compound, space group, case, theory, remark, result
Mg6Bi3As, "R-3, no. 148", -, ML-HSE06 with spin-orbit coupling, -, estimated E_gap 0.5 eV
a-Sr0.7Zr0.3O1.3 on top of 4H-SiC, -, -, ML-r2SCAN with hybrid band edges, a learned potential made the glass; this method failed a lab check, CBO (Sr0.7Zr0.3O1.3 relative to 4H-SiC) -0.2 eV
crystalline Mo3Ta–a-HfO2 interface, -, -, ML-r2SCAN, a learned potential made the glass, unrelaxed Wad 2.8 J/m2
NaLu(CO3)2, "C2/c, no. 15", -, ML-r2SCAN, without LO-TO splitting, ω_max(Γ) 1547 cm⁻¹
VAl4O7, "C2/c, no. 15", "(001) surface, from the bulk band edges", ML-r2SCAN, -, ionisation energy 4.8 eV
Na3AgMo2O8, "I-4m2, no. 119", -, ML-r2SCAN, -, estimated E_gap 3.2 eV
Bi2Mg23Cd8S31, "Pm, no. 6", -, ML-HSEsol, -, estimated E_gap 1.2 eV
CoAl(110) deposited on OsB2(110), -, -, ML-r2SCAN+rVV10, this method failed a lab check, W_sep 4.0 J/m2
amorphous SiO2/HfO2 with an oxide layer of 75% La and 25% Li, -, -, ML-r2SCAN, a learned potential made the glass; this method failed a lab check; the HfO2 is largely crystalline, threshold voltage shift ΔVth -0.74 V
Ca4ZrTiO8, "Pnnm, no. 58", (112) surface, ML-r2SCAN, -, E_surf 1.1 J/m2
Ga3Sn, Pm-3m, (211) surface, ML-r2SCAN, -, E_surf 0.3 J/m2
Ni(100)/ML MoSi2N4, -, -, ML-r2SCAN+rVV10 with HSE06 band edges, this method failed a lab check, n-type Schottky barrier 0.0 eV